S17 Sr1 Te2 Zn18(010) slab (space group Cc), from the bulk band edges by ML-r2SCAN+rVV10 → ionisation energy 5.62 eV
Li1 O21 P2 Rb7 Se4(1-11) slab (space group P1), from the bulk band edges by ML-HSE06 → ionisation energy 7.24 eV